Machine-learning estimates for real and hypothetical materials.

ML-r2SCAN run on tetragonal Pt3RhAc2P4 (space group P-4m2, no. 115) finished: resistivity times mean free path = 22.4 ×10⁻¹⁶ Ω m²
ML-r2SCAN run on orthorhombic BaAuLa4O (space group Cmcm, no. 63) finished: resistivity times mean free path = 29.3 ×10⁻¹⁶ Ω m²
ML-r2SCAN run on orthorhombic PdV (space group Cmcm, no. 63) finished: resistivity times mean free path = 15.9 ×10⁻¹⁶ Ω m²
ML-r²SCAN+rVV10 run on orthorhombic Pr4As3Te (space group Pmmm, no. 47) finished: resistivity times mean free path = 31.0 ×10⁻¹⁶ Ω m²
ML-r2SCAN run on Lu4Sb3Se (space group Cmmm) finished: resistivity times mean free path = 28.9 ×10⁻¹⁶ Ω m²
ML-r2SCAN run on orthorhombic Cu2LaO5 (space group Pnma, no. 62) finished: resistivity times mean free path = 71 ×10⁻¹⁶ Ω m²
ML-r2SCAN run on rhombohedral RhIrAl10Sc3Zr3 (space group R3m, no. 160) finished: resistivity times mean free path = 29.4 ×10⁻¹⁶ Ω m²
ML-r2SCAN run on orthorhombic Zn7Ni5La (space group Imm2, no. 44) finished: resistivity times mean free path = 15.4 ×10⁻¹⁶ Ω m²
ML-r2SCAN run on tetragonal PdNi5Zn7Ti (space group P4/mmm, no. 123) finished: resistivity times mean free path = 13.7 ×10⁻¹⁶ Ω m²
ML-r2SCAN run on triclinic In7Cd4Sb (space group P-1, no. 2) finished: resistivity times mean free path = 14.0 ×10⁻¹⁶ Ω m²
ML-r2SCAN run on rhombohedral AgCuRu2 (space group R3m, no. 160) finished: resistivity times mean free path = 8.9 ×10⁻¹⁶ Ω m²
ML-r2SCAN run on Sr4Mg3In2 (space group P-1) finished: resistivity times mean free path = 35.4 ×10⁻¹⁶ Ω m²
ML-r2SCAN run on tetragonal Ti2W3YN6 (space group P4/mmm, no. 123) finished: resistivity times mean free path = 12.8 ×10⁻¹⁶ Ω m²
ML-r2SCAN run on tetragonal Zn5Co4Ni15Ge12Pd4 (space group P4/mmm, no. 123) finished: resistivity times mean free path = 15.6 ×10⁻¹⁶ Ω m²
ML-r2SCAN run on monoclinic Pd8Sb2As (space group C2/m, no. 12) finished: resistivity times mean free path = 17.8 ×10⁻¹⁶ Ω m²
ML-r2SCAN run on Sc2MgAu4In (space group R-3m) finished: resistivity times mean free path = 13.8 ×10⁻¹⁶ Ω m²